A fitted model's guesses for possibly hypothetical materials (not calculations).

Formula & Symmetry & Theory & Plasmonic quality −ε1/ε2 at 633 nm \\
\hline
Ca7Sc6Ni2SnB2 & Immm & ML-r2SCAN & 0.2 \\
orthorhombic FeZnLa4O & Cmcm & ML-r2SCAN & 0.2 \\
orthorhombic IrReEu2O8 & Cmcm & ML-r2SCAN & 0.0 \\
rhombohedral In9Mg2Ca & R-3m & ML-r2SCAN & 1.4 \\